- ZrPt2Si2 (space group #129): ML-r2SCAN meta-GGA daylight through a 10 nm film 21 %
- In2CoPd4Au5 (space group #123): ML-r2SCAN meta-GGA daylight through a 10 nm film 30 %
- YMnZnSn (space group #47): ML-r2SCAN meta-GGA daylight through a 10 nm film 23 %
- V2Zn5Pt (space group #55): ML-r2SCAN meta-GGA daylight through a 10 nm film 24 %
- Hf7ZrAg2Pt2Au6 (space group #99): ML-r2SCAN meta-GGA daylight through a 10 nm film 21 %
- MgRuTa2Ga4 (space group R-3m): ML-r2SCAN meta-GGA daylight through a 10 nm film 21 %
- La4Mn3Cr2Ge9 (space group #6): ML-r2SCAN meta-GGA daylight through a 10 nm film 25 %
- Ti2Mo2Ir (space group #139): ML-r2SCAN meta-GGA daylight through a 10 nm film 12 %
- Y2MgAl (space group #166): ML-r2SCAN meta-GGA daylight through a 10 nm film 21 %
- AcLaInCo2Ni4Ru (space group #51): ML-r2SCAN meta-GGA daylight through a 10 nm film 22 %
- La5Ru3In2 (space group #199): ML-r2SCAN meta-GGA daylight through a 10 nm film 18 %
- Zr3CoRh (space group #12): ML-r2SCAN meta-GGA daylight through a 10 nm film 20 %
- Ba4Ca12HfCuAg2 (space group #99): ML-r2SCAN meta-GGA daylight through a 10 nm film 51 %
- PdAu3W4 (space group Pmma): ML-r2SCAN meta-GGA daylight through a 10 nm film 19 %
- SrSc3As3 (space group #123): ML-r2SCAN meta-GGA daylight through a 10 nm film 48 %
- Hf2Co21B6 (space group P4/nbm): ML-r2SCAN meta-GGA daylight through a 10 nm film 20 %
- Tm2Fe2Sn (space group #65): ML-r2SCAN meta-GGA daylight through a 10 nm film 27 %
- RhPt5Ge2 (space group #194): ML-r2SCAN meta-GGA daylight through a 10 nm film 15 %
- Ti4GaCuO2 (space group #9): ML-r2SCAN meta-GGA daylight through a 10 nm film 23 %
- Si7Al3 (space group #12): ML-r2SCAN meta-GGA daylight through a 10 nm film 26 %
- Eu5Mg2Hg3 (space group #2): ML-r2SCAN meta-GGA daylight through a 10 nm film 36 %
- TiNb6Rh2 (space group #12): ML-r2SCAN meta-GGA daylight through a 10 nm film 14 %
- Ba3Zn2In4 (space group #12): ML-r2SCAN meta-GGA daylight through a 10 nm film 33 %
- YAg6Si4 (space group #187): ML-r2SCAN meta-GGA daylight through a 10 nm film 25 %
- Hf6NiRh5 (space group #71): ML-r2SCAN meta-GGA daylight through a 10 nm film 46 %
- Sc6Pt5Ga (space group #71): ML-r2SCAN meta-GGA daylight through a 10 nm film 54 %
- Rh4PtGa5 (space group #123): ML-r2SCAN meta-GGA daylight through a 10 nm film 32 %
- Ba2NdN2 (space group #71): ML-r2SCAN meta-GGA daylight through a 10 nm film 59 %
- TaRh2 (space group Pnma): ML-r2SCAN meta-GGA daylight through a 10 nm film 16 %
- Mg6Zn5Pd5 (space group Pmmm): ML-r2SCAN meta-GGA daylight through a 10 nm film 34 %
- BaAu4Zn2 (space group #139): ML-r2SCAN meta-GGA daylight through a 10 nm film 20 %
- AgP7Ru16 (space group #13): ML-r2SCAN meta-GGA daylight through a 10 nm film 16 %